Rough figures, taken from calculations and perturbed at random.

Our approximate r2SCAN+rVV10 estimate of the W$_{ad}$ (unrelaxed) for monolayer MoSi2N4 on Ca2N is about 0.7 J m-2.
Estimated trap level E$_t$ − E$_v$ (-1/-2) for a vacancy of B next to interstitial H in cubic BAs (F-43m) (approximate r2SCAN meta-GGA): 1.0 eV.
For the solute-vacancy binding energy (positive = attractive) for Au migration by the vacancy mechanism in Ti (P63/mmc, hcp, on Ti's site, paired with a vacancy of Ti), the approximate r2SCAN meta-GGA value is 0.2 eV.
Within approximate r2SCAN meta-GGA, the segregation energy from bulk InAs for interstitial Cu at the InAs/GaSb(001) interface (1.33×10¹⁴ per cm²) comes to about 0.02 eV.
Based on approximate r2SCAN meta-GGA, the barrier to migration along the (0 0 1) plane for Al migration by the interstitial mechanism in SiC (P63mc, 4H, charge +3) is estimated at about 2.37 eV.
Method: approximate r2SCAN+rVV10 with HSE06 band edges; property: electron barrier from the bottom layer into the top layer; structure: WTeSe on WTe2; value: about -0.96 eV.
We report the approximate r2SCAN (VASP, relaxed) change in electron Schottky barrier height for substitutional Se on Ge site 19 (7 Ti and 1 Si neighbors) in the amorphous Ti$_{0.50}$(Si,Ge)0.50 contact film on Si$_{0.5}$Ge$_{0.5}$ (wide sample 4) as about -0.12 eV.
Result for Si migration by the vacancy mechanism in Pt (Fm-3m, fcc, on Pt's site, paired with a vacancy of Pt) (remark: The final single points moved r2SCAN's barrier by -0.10 eV, so it depends on the k-points, or on which electronic state a run finds), approximate r2SCAN meta-GGA level, solute-vacancy binding energy (positive = attractive): 0.2 eV.
For the Schottky barrier Φ$_p$ of the Sc$_3$Si$_5$/Cd$_2$SeTe (001) metal-semiconductor junction (remark: this method failed a lab check: a barrier's change between two contacts on one III–V crystal; this method failed a lab check: a barrier's change between two nitrides or other such compounds on Si or Ge), approximate r2SCAN with HSE06 band edges yields about 1.28 eV.
At the approximate HSE06 hybrid DFT level, the highest solute-jump saddle-point energy E$_{sp}$ for diffusion of the Ni$_\text{Be}$-V$_\text{Be}$ complex in BeO (P6$_3$mc, wurtzite, -2 charge state, unpaired electrons: 2) is about 0.57 eV.
With approximate r2SCAN (VASP, relaxed), the impurity segregation energy from the bulk for a-Ti$_{0.50}$Si$_{0.50}$/Si contact sample #9 with Si-site B in the film (site #5, neighbors 7 × Ti, 1 × Si) is 0.24 eV.
Using approximate HSE06 hybrid DFT, we find that the donor ionization energy (+1/0) for Se on P's site next to Sn on In's site in zinc-blende InP (F-43m) is about 0.4 eV.
System: the Sr–Zr complex (SrHf–ZrHf) in monoclinic HfO$_2$; functional: approximate PBE0; acceptor ionization energy (0/-1): about 0.56 eV.
For the binding energy E$_b$ for (Cd$_\text{In}$-Mg$_\text{In}$)$^{0}$ formed from Cd$_\text{In}^{-1}$ + Mg$_\text{In}^{-1}$ + 2 h⁺ (isolated defects minus complex) for Cd on In's site next to Mg on In's site in zinc-blende InP (F-43m) (remark: the host may rearrange around Cd_In–Mg_In(0)), the approximate HSE06 hybrid DFT value is about 0.4 eV.
Evaluating the W$_{ad}$ (unrelaxed) for monolayer SnSe2 on Cu3Au(111) with approximate r2SCAN+rVV10 gives 1.58 J m-2.
